| Crystal | Space group | Functional | Highest polar LO phonon frequency [1/cm] |
|---|---|---|---|
| Sb2TePo2 | #160 | ML-r2SCAN+rVV10 and r2SCAN | 151 |
| LiMoTe2 | P-1 | ML-r²SCAN | 314 |